Estimated by a model fitted to DFT

{"compound": "4H-SiC", "space_group": "P63mc", "system": "Pd_C substitutional defect and In on the Si sublattice on neighbouring sites", "method": "ML-estimated HSE06", "remark": "shallow levels aren't counted", "transition level above valence band (-1/-2) [eV]": 2.51}